Machine-learning estimates, not calculations

| Crystal | Functional | Remark | W_sep [J m⁻²] |
|---|---|---|---|
| film of P-3m1 PtSe2(0001) on Pm-3m HoRh(100) | estimated r²SCAN+rVV10 | - | 2.44 |
| Co(0001) coating on V-terminated V3Si(111) | estimated r²SCAN+rVV10 | this method has passed no lab check, and failed one on pairs that react | 4.38 |